compound, symmetry, method, result
SiGe(001) contacted by CoIn2, -, ML-r2SCAN, interface energy 0.61 J/m²
tetragonal CaIr4Sn6, I-42m, ML-r2SCAN, bulk modulus 130 GPa